Estimates, from a fitted model

# ML-estimated volume per atom [Å^3]; ML-estimated Debye characteristic temperature [kelvin]; ML-estimated modulus of compression [GPa]; ML-estimated thermal conductivity k [W/m·K]; ML-estimated highest zone-center phonon frequency [cm-1]
CsLuMo2O8 | 18.19 231 33.6 2.2 973
Ni3Co4P6O24 | 10.65 546 106 3.9 1183
LiSbH6C4N2F6 | 11.19 254 13.4 1.1 2864
YLiGe | 20.2 393 64 3.0 326
Cd2H10Te2CCl2O11 | 11.85 262 29.7 0.8 2921
Mn6SrSiO12 | 10.68 516 158 2.7 814
Gd0.6Y0.4AgS2 | 22.1 237 63 0.72 308
Yb2BaAs2O8 | 14.28 349 90 2.5 850
ZnTe0.95Se0.05 | 27.9 227 51 7.6 195
Bi2Y | 29.2 167 57 18 138
PH9C6BrNO | 11.24 238 10.2 1.9 3209
IrBiS3I | 24.8 171 36.0 1.2 385
TaNaP4O13 | 13.95 390 33.9 2.6 1295
VMnAlO5 | 11.30 556 124 3.2 908
NdO0.6F0.4BiS2 | 21.8 228 70 1.5 436
CoMg3P8O16 | 12.92 465 55 3.7 1169
AlP3N3I9 | 34.4 122 12.5 1.2 922
Y3N2 | 18.02 406 118 25 454
Rb3IO5 | 19.59 213 29.3 1.0 746
SnH4P4O10 | 13.08 284 18.9 2.2 2221
GeNa8O6 | 14.01 436 53 2.9 637
Nb6Ca3Si4O26 | 12.52 530 98 2.3 1095
TeH2O3 | 11.44 274 28.2 1.7 2171
CsH4F6NO2 | 12.76 191 11.8 0.70 2721
Pd2KSe4 | 24.6 171 27.4 1.6 264
rhombohedral Fe9Ba2O14 (space group R-3m, #166) | 12.63 435 132 4.2 743
Dy2CuCl8 | 25.9 182 21.4 0.9 353
CdRb2C4N4 | 25.5 117 12.3 1.7 1910
monoclinic Ta2Na2Eu4Cs2O13 (space group C2/c, #15) | 15.53 323 90 2.7 733
potassium thioantimonite (K3SbS3) | 30.2 197 17.5 1.1 326
CuBiS2O8 | 12.83 330 53 1.6 1222
ordered S2.5Se0.5Pb | 24.2 180 30.2 0.9 455